Neural-network predictions for real and hypothetical materials.

Ba₂Au₆ZnAl in #166 was studied in ML-r2SCAN, where its Drude plasma energy ħΩ_p equals 4.04 eV. Zr₂CuP₂ in #194 was studied in ML-r2SCAN, where its Drude plasma energy ħΩ_p equals 3.29 eV. V2Ru2S4O7 in P-6m2 was studied in ML-r2SCAN, where its Drude plasma energy ħΩ_p equals 2.36 eV. Within ML-r2SCAN, MnFeS₄ in #10 is found to have a Drude plasma energy ħΩ_p of 1.89 eV.